Predictions of a model fitted to DFT for possibly hypothetical materials (not calculations)

an ML model of the study of adsorption in HSE06+D4 (starting from r2SCAN's structures) gives Lu4GaN5(010) surface (No. 71) an E_ads(S) from HSE06+D4 of -1.1 eV.